Estimates, from a fitted model

Columns: ML-estimated high-frequency dielectric constant; ML-estimated CTE [10⁻⁶ K⁻¹]
BiSrAsO is 11.1 17.4
HoMnAsO is 8.2 12.7
CrC₆N₉ is 3.40 16.2
GeHg2O6Sr2 is 3.93 10.1
CrRbSe₂ (P6₃/mmc, hexagonal) is 7.1 15.0
Al₀.₆₄In₀.₁₃Fe₀.₀₈₀₅Co₀.₁₄₉₅N is 5.2 5.3
FeSe₀.₉₃S₀.₀₇ (P4/nmm, tetragonal) is 9.9 16.5
Sr₅Ga₂O₈ is 3.46 11.8
Nd2TiGa3As3O17 is 3.56 5.5
Mg₆Zr₃Br₃N₇ is 5.2 11.0
Al₀.₆₄In₀.₁₃Ga₀.₂₃N₀.₉₄C₀.₀₆ is 4.63 4.4
CrGd(InO₃)₂ is 4.56 9.2
La₃CoSbS₇ is 6.6 11.5
Eu₀.₉Sr₀.₁MnO₃ (Pnma, orthorhombic) is 6.6 10.0
Be₂EuP₂ is 9.6 9.7
Ni2SiS4 is 8.0 13.4
CaYSi₄N₇ is 4.68 5.1
BaFe₂B₂O₇ is 3.75 8.3
Mg₂GeTe₅ is 9.4 16.0